Machine-learning estimates, not calculations

At the ML-estimated r2SCAN+rVV10 level, Sn(100) in contact with NaCl(110) (remark: this method failed a lab check: a work of adhesion's change between two substrates) shows a work of separation of 0.3 J/m².